Rough figures, taken from calculations and perturbed at random

{"compound": "monoclinic HfO2", "system": "Ba atom occupying a Hf site paired with Zr in place of one Hf atom", "method": "approximate HSE06", "remark": "the host may rearrange around Ba_Hf–Zr_Hf(+1); a lower state of Ba_Hf–Zr_Hf(+1) may be missing; the host may rearrange around Ba_Hf(+1); a lower state of Ba_Hf(+1) may be missing", "binding energy (attraction positive) for Ba_Hf(+1) + Zr_Hf(0) → Ba_Hf–Zr_Hf(+1) [eV]": 0.36}
{"compound": "wurtzite GaN", "system": "Ge_Ga-Si_Ga complex", "method": "approximate HSE06", "reaction energy gain for Ge_Ga(+1) + Si_Ga(+1) → Ge_Ga–Si_Ga(+2) [eV]": -0.44}
{"compound": "wurtzite ZnO", "space_group": "P63mc", "system": "complex of substitutional tin on the zinc sublattice and tin at a zinc site", "method": "approximate HSE06", "neutral complex dissociation energy [eV]": 0.56}
{"compound": "cubic In2O3", "system": "complex of substitutional Mo on the In site and Hf on the In sublattice at nearest-neighbour separation", "method": "approximate HSE06", "ε(+3/+2) above the valence band maximum [eV]": 2.2}
{"compound": "rutile SnO2", "space_group": "P42/mnm", "system": "calcium in place of one tin atom", "method": "approximate HSE06", "transition level above valence band (+1/0) [eV]": 0.68}
{"compound": "cubic BAs", "system": "substitutional Be on the B sublattice paired with C at an As site", "method": "approximate HSE06", "remark": "Be_B–C_As(0) may not be converged", "fixed-charge binding energy for Be_B(-1) + C_As(-1) + 2 h⁺ → Be_B–C_As(0) [eV]": 0.59}
{"compound": "α-Al2O3", "space_group": "R-3c", "system": "calcium at an aluminum site next to a V_O vacancy", "method": "approximate HSE06", "ε(+2/+1) above the valence band maximum [eV]": 0.39}
{"compound": "molybdenite (MoS2)", "space_group": "P63/mmc", "system": "nearest-neighbour pair of Re at a site normally held by Mo and C substituting for S", "method": "approximate HSE06", "remark": "the donor level of Re_Mo is probably too deep", "binding energy (positive if they attract) (C_S(0) + Re_Mo(+1) → C_S–Re_Mo(+1)) [eV]": 0.22}
{"compound": "α-quartz SiO2", "system": "complex of Ge on the Si site and a missing O atom", "method": "approximate HSE06", "remark": "Ge_Si–v_O(+2) may not be converged", "binding energy (positive if they attract) (Fermi level at the valence band's top) [eV]": 0.26}
{"compound": "bixbyite Y2O3", "system": "complex of a calcium atom occupying an yttrium site and silicon on the yttrium site", "method": "approximate HSE06", "transition level above valence band (0/-2) [eV]": 5.15}
{"compound": "4H-SiC", "system": "P_C-Si_C pair", "method": "approximate HSE06", "binding energy (positive if they attract) (Fermi level at the valence band's top) [eV]": -0.1}
{"compound": "ZrSiO4", "space_group": "I41/amd", "system": "H_i defect and one Al atom in place of a host Si atom side by side", "method": "approximate HSE06", "fixed-charge binding energy (q = 0) [eV]": 1.11}